Approximate values: calculated results with some random noise added.

Approximate HSE06 puts the binding energy (positive if they attract) (between neutral defects) for a nearest-neighbor Cl_Se–Cl_Se pair in 2H-WSe₂ at about 0.76 eV.
Modelling Li on Zn's site next to S on O's site in wurtzite ZnO (P63mc) (remark: a level of Li_Zn(0) may be missing; Li_Zn probably holds its hole too weakly here) with approximate HSE06, one finds that the binding energy (positive if they attract) (between neutral defects) is 0.8 eV.
Applied to C on O's site next to La on Zr's site in HfZrO4 (Pc, an ordered alloy), approximate HSE06 gives the binding energy (positive if they attract) (between neutral defects) as 3.3 eV.
For a nearest-neighbor Si_Zr–Ca_Zr pair in baddeleyite (ZrO₂) (remark: the host may rearrange around Ca_Zr–Si_Zr(0); the host may rearrange around Ca_Zr(0)), the binding energy (positive if they attract) (between neutral defects) at the approximate HSE06 level of theory is about 0.78 eV.
For a system consisting of a nearest-neighbor La_Zr–Ga_Zr pair in monoclinic ZrO₂ (remark: the host may rearrange around Ga_Zr–La_Zr(0)), the approximate HSE06 binding energy (positive if they attract) (between neutral defects) is 1.75 eV.
For a system consisting of B on Ga's site next to Si on Ga's site in zinc-blende GaAs (F-43m), the approximate HSE06 binding energy (positive if they attract) (between neutral defects) is about 0.23 eV.
The approximate HSE06 value of the binding energy (positive if they attract) (between neutral defects) for F on S's site next to Re on Mo's site in 2H-MoS2 (P63/mmc) (remark: the donor level of Re_Mo is probably too deep) is 0.87 eV.
For reference, the approximate HSE06 binding energy (positive if they attract) (between neutral defects) for a nearest-neighbor Hᵢ–C_S pair in molybdenite (MoS₂) (P6₃/mmc) is 2.26 eV.
For a nearest-neighbor Hᵢ–Vac_Ga pair in InGaZnO₄ (P2/m, an ordered alloy) (remark: the host may rearrange around v_Ga–H_i(0); the host may rearrange around v_Ga(0); v_Ga can rearrange into a lower defect), we find the approximate HSE06 binding energy (positive if they attract) (between neutral defects) to be about 3.26 eV.
For a nearest-neighbor C_N–Be_B pair in h-BN, the binding energy (positive if they attract) (between neutral defects) expected from approximate HSE06 is about 0.15 eV.
For a system consisting of Zn on Si's site next to interstitial Fe in diamond cubic Si (Fd-3m), the approximate HSE06 binding energy (positive if they attract) (between neutral defects) is 1.72 eV.
Density functional theory with approximate HSE06 puts the binding energy (positive if they attract) (between neutral defects) for Al on Ga's site next to Fe on Ga's site in beta-Ga2O3 (C2/m) at about 0.2 eV.
Going by approximate HSE06, the binding energy (positive if they attract) (between neutral defects) for a nearest-neighbor Hᵢ–Ga_Mg pair in MgO should be 2.79 eV.
If you need the binding energy (positive if they attract) (between neutral defects) for a nearest-neighbor Ga_Hf–Al_Hf pair in HfZrO₄ (Pc, an ordered alloy) (remark: the host may rearrange around Al_Hf–Ga_Hf(0)), approximate HSE06 gives about 2.04 eV.
What does approximate HSE06 give for the binding energy (positive if they attract) (between neutral defects) of a nearest-neighbor Hᵢ–Sn_Hf pair in baddeleyite-type HfO₂? 1.4 eV.
